At the ML-r2SCAN level, orthorhombic Ti$_{2}$InP (Cmcm) shows an imaginary part of the interband dielectric function at 0.5 eV of 49.

According to ML-r2SCAN, monoclinic Y$_{2}$Rh$_{2}$Si$_{2}$C (C2/m) has an imaginary part of the interband dielectric function at 0.5 eV of 44.0.

At the ML-r2SCAN level, monoclinic Th$_{6}$Mg$_{4}$Al$_{3}$Pd$_{10}$ (C2) shows an imaginary part of the interband dielectric function at 0.5 eV of 90.

According to ML-r2SCAN+rVV10, LiSb (Cmcm) has an imaginary part of the interband dielectric function at 0.5 eV of 17.7.

According to ML-r2SCAN, ScRuPtZn (F-43m) has an imaginary part of the interband dielectric function at 0.5 eV of 44.3.

According to ML-r2SCAN, CaZnInGa2 (Immm) has an imaginary part of the interband dielectric function at 0.5 eV of 28.9.

At the ML-r2SCAN level, rhombohedral YSc$_{2}$PtRh$_{4}$ (R$\bar{3}$m) shows an imaginary part of the interband dielectric function at 0.5 eV of 64.

According to ML-r2SCAN, tetragonal V$_{4}$CoRh$_{4}$ (P4mm) has an imaginary part of the interband dielectric function at 0.5 eV of 96.